Compound  Method  Remark  Result
interface of In0.25Ga0.75As0.6875Sb0.3125 with ZnSe grown on Ge(110)  ML-HSE06+SOC  this method failed a lab check  VBM of In0.25Ga0.75As0.6875Sb0.3125 relative to ZnSe 1.59 eV
interface of Cd0.1875Mg0.8125S with Si0.9375Sn0.0625 grown on Si(001)  ML-HSE06+SOC  this method failed a lab check  VBM of Cd0.1875Mg0.8125S relative to Si0.9375Sn0.0625 -2.08 eV
interface of Zn0.4375Cd0.125Mg0.4375S0.6875Te0.3125 with AlAs0.125P0.875 grown on GaP(001)  ML-HSE06+SOC  this method failed a lab check  VBM of Zn0.4375Cd0.125Mg0.4375S0.6875Te0.3125 relative to AlAs0.125P0.875 0.37 eV
interface of In0.5Al0.5As0.9375Sb0.0625 with Cd0.125Mg0.875Se grown on InAs(001)  ML-HSE06+SOC  this method failed a lab check  VBM of In0.5Al0.5As0.9375Sb0.0625 relative to Cd0.125Mg0.875Se 1.50 eV
interface of Si0.34375Ge0.65625 with Si0.125Ge0.875 grown on Ge(110)  ML-HSE06+SOC  this method failed a lab check  VBM of Si0.34375Ge0.65625 relative to Si0.125Ge0.875 -0.14 eV
interface of In0.125Ga0.875As0.6875P0.3125 with Hg0.125Zn0.6875Cd0.0625Mg0.125S0.9375Se0.0625 grown on Zn0.4375Cd0.5625Te(001)  ML-HSE06+SOC  this method failed a lab check  VBM of In0.125Ga0.875As0.6875P0.3125 relative to Hg0.125Zn0.6875Cd0.0625Mg0.125S0.9375Se0.0625 0.97 eV
interface of Zn0.6875Cd0.3125Se with Al0.125Ga0.875Sb grown on InP(001)  ML-HSE06+SOC  this method failed a lab check  VBM of Zn0.6875Cd0.3125Se relative to Al0.125Ga0.875Sb -1.63 eV
GaP0.125Sb0.875/GaAs0.5625Sb0.4375 on GaP(001)  ML-HSE06+SOC  this method failed a lab check  VBM of GaP0.125Sb0.875 relative to GaAs0.5625Sb0.4375 0.43 eV
interface of InAs0.9375Sb0.0625 with AlSb grown on AlAs(110)  ML-HSE06+SOC  this method failed a lab check  VBM of InAs0.9375Sb0.0625 relative to AlSb -0.22 eV
interface of InAs0.125P0.875 with In0.9375Ga0.0625P grown on AlAs0.875Sb0.125(001)  ML-HSE06+SOC  this method failed a lab check  VBM of InAs0.125P0.875 relative to In0.9375Ga0.0625P 0.12 eV
interface of MgS0.8125Te0.1875 with GaSb grown on GaSb(001)  ML-HSE06+SOC  this method failed a lab check  VBM of MgS0.8125Te0.1875 relative to GaSb -1.91 eV
interface of GaP with GaAs grown on GaP(001)  ML-HSE06+SOC  this method failed a lab check  VBM of GaP relative to GaAs -0.72 eV